| Formula | Space group | System | Functional | Remark | Result |
|---|---|---|---|---|---|
| interface of In0.4375Al0.1875Ga0.375As0.5Sb0.5 with In0.5Ga0.5As0.375Sb0.625, coherently strained to (001)-oriented InP | - | - | ML-HSE06 + SOC | this method failed a lab check | valence band offset ΔEv (positive if lower in In0.5Ga0.5As0.375Sb0.625) -0.26 eV |
| AcAlCu3Si3Pt | P3m1, no. 156 | - | ML-r²SCAN | - | formation energy from the elements -0.47 eV/atom |
| KSc2SbTe2 | P-3m1, no. 164 | (01-12) facet | ML-r²SCAN | - | ionization energy 4.12 eV |
| glassy Hf0.87Te0.13O2 | - | - | ML-r2SCAN+rVV10 | a learned potential made the glass | formation energy E_f -3.38 eV/atom |
| LiScZr15O31 | P1, no. 1 | (111) facet | ML-r²SCAN | - | surface energy per unit area 1.13 J m⁻² |
| interface of β-Al0.5In0.25Ga1.25O3 with β-Ga0.75Al1.25O3, coherently strained to (010)-oriented β-Al0.25Ga1.75O3 | - | - | an ML model of a dielectric-dependent hybrid + SOC | this method failed a lab check | conduction band offset ΔEc (positive if lower in β-Al0.5In0.25Ga1.25O3) 1.10 eV |
| interface of GaP0.125As0.875 with Ga0.3125In0.6875P, coherently strained to (001)-oriented AlAs0.0625P0.9375 | - | - | ML-HSE06 + SOC | this method failed a lab check | valence band offset ΔEv (positive if lower in In0.6875Ga0.3125P) 0.34 eV |
| Ti5Ru4Rh | P4/mmm, no. 123 | - | ML-r²SCAN | - | shear modulus 105 GPa |
| Mg4Ta2O9 | P-3c1, no. 165 | (0001) facet | ML-RPBE | - | H adsorption energy (RPBE) 1.72 eV |
| Zr9Mo4NO4 | P-62m | - | ML-r²SCAN | - | formation energy from the elements -1.51 eV/atom |
| bcc titanium | - | dilute Rh dopant | ML-r²SCAN | - | dissolution energy from the elemental solute -1.66 eV |
| rhombohedral RbLuS2(0001)/tetragonal SrCu2O2(101) heterojunction | - | - | ML-r2SCAN+rVV10 with HSE06 band edges | - | valence band offset ΔEv (positive if lower in SrCu2O2) 0.52 eV |
| orthorhombic Fe3Al2Si4(010) on cubic MgRh2O4(111), lattice match 3 | - | - | ML-r2SCAN+rVV10 with HSE06 band edges | this method failed a lab check | barrier height ΦBn 0.95 eV |
| V on CdSe(10-10) | - | - | ML-r²SCAN | - | interface energy per unit area 0.17 J m⁻² |
| LaRh2In | P4/mmm | - | ML-r²SCAN | - | formation energy from the elements -0.63 eV/atom |
| TaN(11-20) [P-6m2] on cubic BaF2(111) | - | - | ML-r2SCAN+rVV10 with HSE06 band edges | this method failed a lab check | barrier height ΦBn 1.83 eV |
| NbC(100)/monolayer ZrS2 contact | - | - | ML-r2SCAN+rVV10 | - | unrelaxed work of separation W_sep 1.06 J m⁻² |
| Mg2Er/Si(001), with W segregation | - | - | ML-r²SCAN | - | interface energy per unit area 0.10 J m⁻² |
| Zn3In6GeTe9S5 | P1, no. 1 | calculated at 300 K | ML-r2SCAN+rVV10 | - | isotopically pure lattice thermal conductivity 2.82 W m⁻¹ K⁻¹ |
| hexagonal Tb(10-10)/cubic HoTe(100) interface | - | - | ML-r2SCAN+rVV10 | this method failed a lab check | work of separation 1.53 J m⁻² |
| Ni2CuC2 | R-3m | (0001) surface | ML-r²SCAN | - | surface energy per unit area 1.34 J m⁻² |
| Td-MoTe2/monolayer WSe2 contact | - | - | ML-r2SCAN+rVV10 | - | unrelaxed work of separation W_sep 0.27 J m⁻² |
| β-NaFeO2-structured LiGaO2(100) with a Pt(001) overlayer | - | - | ML-r2SCAN+rVV10 with HSE06 band edges | - | barrier height ΦBn 2.23 eV |
| interface of β-Ga1.25Al0.75O3 with β-Ga0.5Al1.5O3, coherently strained to (010)-oriented β-Al0.25Ga1.75O3 | - | - | an ML model of a dielectric-dependent hybrid + SOC | this method failed a lab check | conduction band offset ΔEc (positive if lower in β-Al0.75Ga1.25O3) 0.71 eV |